Approximate values from a learned model

a Mo (100) contact to ML MoSSe (Se side down) was studied in ML-r2SCAN+rVV10 with HSE06 band edges (remark: this method failed a lab check), where its Ec − EF at the interface equals 0.8 eV.